# Learned estimates of DFT results

With ML-HSE06, we obtain for EuCl3·6H2O [P2/c] an electronic part of the relative permittivity (ε$_{el}$) of 2.54. Calculations on ordered Be$_{2}$CdTe$_{0.6}$S$_{2.4}$ [P$\bar{1}$] with ML-r2SCAN yield a r2SCAN high-frequency relative permittivity of 5.65. Calculations on GdBi3O6 [Cm] with ML-r2SCANh yield an electronic part of the relative permittivity (ε$_{el}$) of 5.26. Calculations on Y$_{2}$Sb$_{4}$PbCl$_{2}$O$_{9}$ [P2$_{1}$/c] with ML-r2SCAN and HSE06 yield an electronic part of the relative permittivity (ε$_{el}$) of 4.43. With ML-HSEsol, we obtain for ordered RbAuSe$_{0.5}$S$_{0.5}$ [Amm2] an electronic part of the relative permittivity (ε$_{el}$) of 4.27. Calculations on RbLuF$_{4}$ [Pmma] with ML-r2SCAN yield an electronic part of the relative permittivity (ε$_{el}$) of 2.13. With ML-r2SCAN+U and HSE06, we obtain for Li$_{4}$MnCr$_{3}$O$_{8}$ [C2/m] an electronic part of the relative permittivity (ε$_{el}$) of 4.22. Calculations on Sr$_{2}$Y$_{2}$Se$_{5}$ [Cmcm] with ML-r2SCAN yield a r2SCAN high-frequency relative permittivity of 5.77.